Calculated results with some random noise added

approximate HSE06 run on bixbyite Y2O3, nearest-neighbor pair of Zr at an Y site and Zr replacing an Y atom finished: Fermi-level-dependent binding energy at mid-gap = -0.35 eV
approximate HSE06 run on zinc-blende InP, Sn atom occupying an In site next to Sn at an In site finished: binding energy for all-neutral constituents = -0.34 eV
approximate HSE06 run on diamond, nearest-neighbor pair of substitutional S on the C sublattice and S substituting for C finished: binding energy of the 0 complex = 1.77 eV
approximate HSE06 run on α-Al2O3, first-neighbour pair formed by a single C atom replacing O and the F-on-O substitution finished: charge-conserving binding energy for C_O(+2) + F_O(+1) → C_O–F_O(+3) = -0.59 eV
approximate HSE06 run on cuprite Cu2O, vacancy of Cu next to a vacancy of Cu (remark: the host may rearrange around v_Cu(0)) finished: binding energy for all-neutral constituents = 0.11 eV
approximate HSE06 run on rutile TiO2, nearest-neighbor pair of magnesium substituting for titanium and a Ga_Ti substitution (remark: sensitive to the host's soft mode; the host may rearrange around Ga_Ti–Mg_Ti(+2)) finished: binding energy of the +2 complex = 0.51 eV
approximate HSE06 run on wurtzite GaN in P63mc, single S atom replacing N immediately neighbouring a vacancy left by a missing Ga atom (remark: S_N–v_Ga can rearrange into a lower defect) finished: complex binding energy for total charge -1 = 2.21 eV
approximate HSE06 run on β-Ga2O3, N at an O site beside In replacing a Ga atom (remark: In_Ga–N_O(+4) can rearrange into a lower defect; In_Ga–N_O(+4) has rearranged away from the named sites; In_Ga–N_O(+4) may not be converged; the host may rearrange around In_Ga–N_O(+4)) finished: binding energy (positive if they attract) (In_Ga(0) + N_O(+4) → In_Ga–N_O(+4)) = -1.76 eV
approximate HSE06 run on cubic GaAs, O_As-V_Ga complex (remark: v_Ga can rearrange into a lower defect) finished: binding energy (positive if they attract) (O_As(+1) + v_Ga(-1) → O_As–v_Ga(0)) = 1.48 eV
approximate HSE06 run on monoclinic ZrO2 in P21/c, F in place of one O atom paired with Si on the Zr site finished: pair binding energy (F_O(+1) + Si_Zr(0) → F_O–Si_Zr(+1)) = 0.24 eV
approximate HSE06 run on hafnon, HfSiO4, La on Hf's site next to Ti on Hf's site finished: binding energy for E_F pinned at the conduction band's bottom = -0.12 eV
approximate HSE06 run on bixbyite In2O3, fluorine substituting for oxygen paired with a F_i interstitial (remark: F_i can rearrange into a lower defect) finished: binding energy (positive if they attract) (between neutral defects) = 2.76 eV
approximate HSE06 run on 4H-SiC, Sc_Si-Sc_Si pair finished: reaction energy gain for Sc_Si(0) + Sc_Si(0) → Sc_Si–Sc_Si(0) = 0.03 eV
approximate HSE06 run on Si-I, P on the Si sublattice and an interstitial Si atom on neighbouring sites (remark: P_Si–Si_i(0) has rearranged away from the named sites) finished: binding energy of the pair in charge state 0 = 1.45 eV
approximate HSE06 run on monoclinic HfO2, one Ta atom in place of a host Hf atom immediately neighbouring the S_O substitutional defect (remark: a level of S_O–Ta_Hf may be missing) finished: energy released by the reaction S_O(0) + Ta_Hf(-1) → S_O–Ta_Hf(-1) = 0.57 eV
approximate HSE06 run on α-quartz SiO2, Al_Si-C_Si pair finished: complex binding energy for total charge +1 = 0.79 eV